Learned estimates of DFT results for materials that may not exist

According to ML-r2SCAN, Al₁₂B₂₃Y₆₅ glass (remark: a learned potential made the glass) has a gravimetric density of 4.26 g/cm^3. According to ML-r2SCAN, a (01-15)-oriented Ba₂Ca(BO₃)₂ surface (space group R-3m) (from the bulk band edges) has an IP of 4.74 eV. According to ML-HSE06, an indium-on-zinc antisite defect in NaMgZn₂InS₅ (space group P2₁/m) (remark: further charges may be stable) has a (+/0) donor level above the valence band of 2.58 eV. According to ML-HSE06, an oxygen self-interstitial in Zn₄P₆N₁₂O (space group I-43m) (remark: further charges may be stable) has a (+/0) donor level above the valence band of 0.75 eV. According to ML-r2SCAN, Ac4Tm2Ti3O15 (space group Pmmm) (remark: 4f levels left out) has an estimated band-gap energy of 2.95 eV. At the ML-r2SCAN level, a dilute Pt dopant in W (space group Im-3m) shows a heat of solution ΔH_sol from the pure element of 0.93 eV. At the ML-HSE06 level, Ba₂AlV₁₁O₂₂ (space group Pbcm) shows an estimated band-gap energy of 1.45 eV. At the ML-r²SCAN+rVV10 level, Ca₃C₁₆Br₂ (space group R-3m) shows a shear elastic modulus of 72 GPa. At the ML-r²SCAN+rVV10 level, Cs₄SbAs₃N₃OF₂₀ (space group P-1) shows an estimated band-gap energy of 2.19 eV. According to ML-r²SCAN+rVV10, the (10-1) surface of As16Se17 (space group P2) has a surface energy of 0.19 J/m2. At the ML-r2SCAN level, Sr₆Y₃Al₄InAu (space group Immm) shows a shear elastic modulus of 21.5 GPa. At the ML-HSE06 level, KCeGeO4 (space group I-4) shows an ε∞ of 3.11.